Every entry in this file is a machine-learned estimate of what the listed functional would return, not a calculated or measured result. Some random noise has been added.

The ML-estimated r2SCAN bulk-to-interface transfer energy (dopant energy at the best interface site minus that in the semiconductor) for substitutional B on the Si site at the boundary between Si(001) and a film of Re (hcp) (remark: an idealized interface) is -0.8 eV.
For the nearest-neighbour pair of Ru on the Ge sublattice and the Re-on-Ge substitution in SiGe, ordered as zinc blende (the real alloy is random), the defect binding energy (pair and separate parts all uncharged, positive means bound) expected from ML-estimated HSE06 is 0.7 eV.
As for the Te_P substitutional defect as a nearest neighbour of interstitial B in InP, the neutral-state binding energy with ML-estimated HSE06 comes out at 0.02 eV.
The table lists the ML-estimated r2SCAN solute segregation energy (energy with the dopant at its preferred interface site less that with it in the semiconductor) for an interface between TaSi2 (CrSi2 type) and Ge(110) containing one Al atom in an interstitial position (remark: an idealized interface) as about -2.8 eV.
The ML-estimated HSE06 result for the pair stabilization energy (energy saved by combining two neutral defects into a neutral complex) of a single Se atom replacing O immediately neighbouring the Co_Si substitutional defect in Si2N2O (Cmc21) is about 2.17 eV.
Density functional theory with ML-estimated HSE06 puts the complex binding energy (sum of the two neutral formation energies minus that of the neutral pair) for an interstitial Pt atom with the W_Ge substitutional defect as its nearest neighbour in GeO2 (P3121) at about 4.1 eV.
